SnBrF (Pna21) was studied in ML-DFT (r2SCAN) (remark: without LO-TO splitting), where its highest zone-center phonon frequency equals 351 cm⁻¹.
Within ML-r²SCAN+rVV10, triclinic Ag6 Br21 Li2 Na4 Pr3 (P-1) (remark: without LO-TO splitting) is found to have a highest zone-center phonon frequency of 244 cm⁻¹.
monoclinic Ca3 O8 V2 (C2/c) was studied in ML-DFT (r2SCAN) (remark: without LO-TO splitting), where its highest zone-center phonon frequency equals 911 cm⁻¹.
Within ML-r²SCAN+rVV10, tetragonal Dy5 F7 S4 (I4/mmm) (remark: without LO-TO splitting) is found to have a highest zone-center phonon frequency of 457 cm⁻¹.
KAsO2 (Pbcm) was studied in ML-r²SCANh (remark: without LO-TO splitting), where its highest zone-center phonon frequency equals 840 cm⁻¹.
Within ML-DFT (r2SCAN), rhombohedral CdIn4C4H10F12 (R3m) (remark: without LO-TO splitting) is found to have a highest zone-center phonon frequency of 3192 cm⁻¹.
Within ML-r²SCAN+U, triclinic Ga1 O48 W12 Y11 (P1) (remark: without LO-TO splitting) is found to have a highest zone-center phonon frequency of 865 cm⁻¹.
Within ML-DFT (r2SCAN), triclinic Bi2 Cl2 O8 Se1 Si1 (P-1) (remark: without LO-TO splitting) is found to have a highest zone-center phonon frequency of 1054 cm⁻¹.